{"formula": "Sn14F18N12NiO8", "sg": "P-1", "xc": "ML-r²SCAN+rVV10", "hole density of states mass [m_e]": 5.1}